Predictions of a model fitted to DFT for real and hypothetical materials.

| crystal | space group | theory | result |
|---|---|---|---|
| RbMgAsO4 | Pna21 | ML-DFT-r2SCAN | clamped-ion dielectric permittivity ε(∞) 2.43 |
| Al1 La1 Y14 | Amm2 | ML-DFT-r2SCAN | formation enthalpy 0.00 eV per atom |